CuCr4CdS8 [F-43m, No. 216]
functional: ML-r2SCAN
bulk modulus B: 91 GPa